formula & theory & result \\
\hline
CdSe (11$\bar{2}$0) (P6$_{3}$mc) deposited on NaH (100) (Fm$\bar{3}$m) & ML-r²SCAN+rVV10 with HSE06 band edges & valence band offset ΔE$_{v}$ (positive if lower in NaH) 0.93 eV \\
P31c Si3N4(10-10) on Fd-3m MgRh2O4(100) & ML-r²SCAN+rVV10 with HSE06 band edges & valence band offset ΔE$_{v}$ (positive if lower in MgRh$_{2}$O$_{4}$) -0.05 eV \\
InSe (0001) (P$\bar{6}$m2) deposited on CaF$_{2}$ (111) (Fm$\bar{3}$m) & ML-r²SCAN+rVV10 with HSE06 band edges & valence band offset ΔE$_{v}$ (positive if lower in CaF$_{2}$) 3.97 eV \\
SnF$_{4}$ (001) (I4/mmm) deposited on Ga$_{2}$AsP (100) (P$\bar{4}$m2) [zincblende (110)] & ML-r²SCAN+rVV10 with HSE06 band edges & valence band offset ΔE$_{v}$ (positive if lower in Ga$_{2}$AsP) -5.44 eV \\
Pnma PbBr2(101) on P63/mmc MoTe2(0001) & ML-r²SCAN+rVV10 with HSE06 band edges & valence band offset ΔE$_{v}$ (positive if lower in MoTe$_{2}$) -2.05 eV \\
BiFeO$_{3}$ (11$\bar{2}$0) (R3c) deposited on Rb$_{2}$S$_{3}$ (110) (Cmc2$_{1}$) & ML-r²SCAN+rVV10 with HSE06 band edges & valence band offset ΔE$_{v}$ (positive if lower in Rb$_{2}$S$_{3}$) -1.50 eV \\
P-3m1 MgCl2(0001) on Pnma YF3(010) & ML-r²SCAN+rVV10 with HSE06 band edges & valence band offset ΔE$_{v}$ (positive if lower in YF$_{3}$) 1.79 eV \\
As$_{2}$Te$_{3}$ (001) (C2/m) deposited on BN (110) (F$\bar{4}$3m) & ML-r²SCAN+rVV10 with HSE06 band edges & valence band offset ΔE$_{v}$ (positive if lower in BN) 2.89 eV \\